Br6MgSn2 (#162) was studied in ML-r2SCAN+rVV10, where its mean electron mass equals 0.61 electron masses.

Ba2S6Tl3U (#35) was studied in ML-r2SCAN+rVV10, where its mean electron mass equals 8.7 electron masses.

MgO10Pb2Ta2 (#43) was studied in ML-DFT (r2SCAN), where its mean electron mass equals 0.48 electron masses.

B3I3O15TlY (#7) was studied in ML-DFT (r2SCAN), where its mean electron mass equals 2.07 electron masses.

Within ML-r2SCAN+U, BaF6FrV (#12) is found to have a mean electron mass of 40 electron masses.

Within ML-r2SCAN+rVV10, Rh2S14ScTe9Y15 (#160) is found to have a mean electron mass of 1.06 electron masses.

Within ML-r2SCAN+U, Y2TiBiO6 (P21/c) is found to have a mean electron mass of 1.77 electron masses.

β-Al2O4Sr (#173) was studied in ML-DFT (r2SCAN), where its mean electron mass equals 0.45 electron masses.

C4H21NO6 (#11) was studied in ML-r2SCAN+rVV10, where its mean electron mass equals 0.84 electron masses.

CoFeInO4 (#139) was studied in ML-r2SCAN+U, where its mean electron mass equals 1.65 electron masses.

Within ML-hybrid DFT (HSE06), BaGe2O3 (#155) is found to have a mean electron mass of 0.66 electron masses.

Li3MnO4 (P-43m) was studied in ML-r2SCAN+U, where its mean electron mass equals 4.3 electron masses.

N10H10O2S2 (C2/c) was studied in ML-r2SCAN+rVV10, where its mean electron mass equals 2.70 electron masses.

Within ML-r2SCAN+rVV10, without spin-orbit coupling, over all directions, Ca5Al2Sb6 (C2) is found to have a mean electron mass of 0.49 electron masses.

AlCl4SSc (#82) was studied in ML-r2SCAN+rVV10, where its mean electron mass equals 8.7 electron masses.

Br5Cs2INp (#107) was studied in ML-r2SCAN+U, where its mean electron mass equals 12.1 electron masses.

Within ML-r2SCAN+rVV10, As6KRbSi6 (#6) is found to have a mean electron mass of 0.47 electron masses.

Within ML-r2SCAN+rVV10, RbKSnS3 (P2) is found to have a mean electron mass of 0.50 electron masses.

Within ML-DFT (r2SCAN), Li2O6Pr2Pu (#12) is found to have a mean electron mass of 13.8 electron masses.

Within ML-r2SCAN+U, GaO5V2 (#15) is found to have a mean electron mass of 2.65 electron masses.

CaAc2Se4 (R-3m) was studied in ML-r2SCAN, over all directions, where its mean electron mass equals 0.61 electron masses.

Br5HgRb3 (#140) was studied in ML-r2SCAN+rVV10, where its mean electron mass equals 0.57 electron masses.

Within ML-DFT (r2SCAN), Ca2O7Ta2 (#62) is found to have a mean electron mass of 0.98 electron masses.

KNaCaMgF6 (P21/m) was studied in ML-DFT (r2SCAN), where its mean electron mass equals 0.59 electron masses.